crystal & space group & method & ω_p [eV] \\
\hline
barium gold arsenide (BaAu2As2) & P4/nmm, #129 & ML-r2SCAN+rVV10 & 4.2 \\